| formula | functional | remark | electron barrier [eV] |
|---|---|---|---|
| Fm-3m NiSi2(111) on Cmc21 BaMgF4(010) | ML-r²SCAN+rVV10 with HSE06 band edges | this method failed a lab check | 2.6 |
| B1 LiF (100) with a monoclinic NbSb2 (001) overlayer | ML-r²SCAN+rVV10 with HSE06 band edges | this method failed a lab check | 4.8 |
| P41212 Ti5Si4(001) on P21/m HfS3(001), fit 2 | ML-r²SCAN+rVV10 with HSE06 band edges | this method failed a lab check | 0.1 |
| cubic SrS (100) with a hexagonal Ho (10-10) overlayer | ML-r²SCAN+rVV10 with HSE06 band edges | this method failed a lab check; 4f levels left out | 0.2 |